Approximate values from a learned model for materials that may not exist (not first-principles results).

hexagonal CaSr2H6(0001) slab (P-62m, no. 189) / ML-r²SCAN / ionization potential (IP): 4.49 eV
monoclinic C8H12N6O4(100) slab (P2_1/c, no. 14) / ML-r2SCAN+rVV10 / ionization potential (IP): 5.70 eV
CaLu2O4 (Pnnm), (100) surface / ML-r²SCAN / ionization potential (IP): 4.31 eV
orthorhombic NdLaSe3(210) slab (Pnma, no. 62) / ML-r2SCAN+rVV10 (remark: 4f levels left out) / ionization potential (IP): 5.31 eV